Estimates, from a fitted model

# ML-estimated energy gap [eV]; ML-estimated Young's modulus [GPa]; ML-estimated volume per atom [Å³ per atom]
SrZn1.9Mg0.1Sb2 | 0.24 47 26.8
Au4S5Br2 | 1.81 24 24.2
La4Tb2Sn3Te10S5 | 0.52 61 28.7
K4MnO3 | 2.25 39 20.2
SmHg5PCl3O5 | 2.86 48 19.70
CsGeTaTe5 | 0.66 26 35.2
Y7AsCoO10 | 2.16 170 14.60
C0.96Cd0.04 | 2.22 280 8.71
CdAg2S2SnSe2 | 1.45 38 25.7
Hg0.95Cd0.05Cl2 | 4.28 17 27.6
Zn0.1Hg0.9S (P6_3mc, hexagonal) | 1.12 44 24.5
Ta0.9Hf0.1P0.5O1.5 | 0.70 230 13.08
Se6F2O11 | 4.32 37 14.98
ZnN4Br2C12 | 3.65 19 17.71
AgErSi0.97Ge0.03S4 | 2.91 64 21.3
Sr3V2Se9 | 1.09 35 25.8
BaBi2S4 | 1.32 45 27.3
MgGeAg2Se4 | 1.85 40 25.2
La3WBr3O6 | 3.58 100 17.25
CaTi2(PO5)2 | 3.32 160 11.91
KCrTe2 | 0.81 53 28.7
FeGa2.9Al0.1 | 0.41 170 16.04
K1.94Rb0.06HgSe2 | 2.30 25 32.5
In0.2Ga1.8S3 | 3.07 61 21.9